Surrogate-model predictions for real and hypothetical materials (not calculations)

Ba6Mg4V6O25 in P1 was studied in ML-r²SCAN, where its estimated band gap equals 3.5 eV.